ML-r2SCAN with HSE06 band edges predicts that TaNi3/Ga2AsSb(110) (remark: this method failed a lab check) has an electron barrier of 0.09 eV. ML-r2SCAN with HSE06 band edges predicts that WC on AlSb(110) (remark: this method failed a lab check) has an electron barrier of 0.79 eV. ML-r2SCAN with HSE06 band edges gives WN/Si(111) (remark: this method failed a lab check) an electron barrier of 0.32 eV. ML-r2SCAN with HSE06 band edges predicts that Nb3Sn/β-Ga2O3(010) (remark: this method failed a lab check) has an electron barrier of 0.38 eV. ML-r2SCAN with HSE06 band edges gives TiH2/SiGe(110) (remark: this method failed a lab check) an electron barrier of 0.54 eV. ML-r2SCAN with HSE06 band edges predicts that IrSi/6H-SiC(0001) (remark: this method failed a lab check) has an electron barrier of 1.65 eV. ML-r2SCAN with HSE06 band edges gives NiSi2 on diamond(001) (remark: this method failed a lab check) an electron barrier of 4.56 eV. ML-r2SCAN with HSE06 band edges gives VCo2Ga/Si(100), with segregated As (remark: this method failed a lab check) an electron barrier of 0.41 eV. ML-r2SCAN with HSE06 band edges gives ScSb/Si(100), with segregated Ca (remark: this method failed a lab check) an electron barrier of 0.21 eV. ML-r2SCAN with HSE06 band edges predicts that YIr2/InAs(100) (remark: this method failed a lab check) has an electron barrier of -0.57 eV. ML-r2SCAN with HSE06 band edges gives Lu/H-terminated diamond(111) (remark: this method failed a lab check) an electron barrier of 4.08 eV. ML-r2SCAN with HSE06 band edges gives AuGa/O-terminated diamond(100) (remark: this method failed a lab check) an electron barrier of 3.40 eV. ML-r2SCAN with HSE06 band edges predicts that Ti2Pd3/InAlAs2(110) (remark: this method failed a lab check) has an electron barrier of 0.48 eV. ML-r2SCAN with HSE06 band edges gives V2Ga5 on diamond(110) (remark: this method failed a lab check) an electron barrier of 4.29 eV. ML-r2SCAN with HSE06 band edges predicts that TiSe/GaP(100) (remark: this method failed a lab check) has an electron barrier of 1.23 eV. ML-r2SCAN with HSE06 band edges predicts that YPd3/GaN(10-10) (remark: this method failed a lab check) has an electron barrier of 1.05 eV.